Machine-learning estimates, not calculations

* monoclinic HfO2 in P21/c, Mg on Hf's site next to Se on O's site: estimated HSE06 (remark: shallow levels aren't counted) E(+6/+4) − E_VBM 0.49 eV